Machine-learning estimates, not calculations

ML-predicted HSE06 hybrid DFT gives Y on Hf's site next to interstitial Ni in monoclinic HfO2 in P21/c a binding energy (positive if they attract) (Y_Hf(-1) + Ni_i(0) → Y_Hf–Ni_i(-1)) of 0.23 eV.